Rough figures, taken from calculations and perturbed at random

compound	space group	system	theory	remark	result
germanium	-	vacant Ge site and an empty Ge lattice site side by side	approximate HSE06	-	binding energy (positive if they attract) (v_Ge(-2) + v_Ge(-2) → v_Ge–v_Ge(-4)) 0.76 eV
bixbyite In2O3	Ia-3	first-neighbour pair formed by one H atom in an interstitial position and Zn on the In sublattice	approximate HSE06	-	+1/0 ionization level above the VBM 0.37 eV
wurtzite ZnO	-	vacancy-mediated Al_Zn (V_Zn partner), q = -1	approximate r2SCAN	-	migration barrier (within the (0 0 1) plane) 2.2 eV
cubic Sc2O3	Ia-3	Mg on Sc's site next to a vacancy of O	approximate HSE06	-	association energy for Mg_Sc(-1) + v_O(0) → Mg_Sc–v_O(-1) -0.05 eV
monoclinic ZrO2	-	interstitially diffusing Cl [-1]	approximate r2SCAN	The r2SCAN search in 240 sites also met a path whose top is at only about 1.1 eV	hopping barrier for long-range diffusion (within the (1 0 0) plane) 2.19 eV
monoclinic HfO2	P21/c	nearest-neighbour pair of a single Al atom replacing Hf and substitutional La on the Hf site	approximate HSE06	-	binding energy (positive if they attract) (Al_Hf(-1) + La_Hf(-1) → Al_Hf–La_Hf(-2)) 0.6 eV
zircon-type HfSiO4	-	F_O substitution paired with substitutional Ti on the Hf sublattice	approximate HSE06	some electrons of F_O–Ti_Hf(-4) may be the host's own; the host may rearrange around F_O(-1)	energy lowering upon pairing, F_O(-1) + Ti_Hf(-2) + e⁻ → F_O–Ti_Hf(-4) -0.81 eV
bulk hexagonal BN	-	nearest-neighbor pair of a H_i interstitial and substitutional magnesium on the boron sublattice	approximate HSE06	-	binding energy of the -2 complex 0.02 eV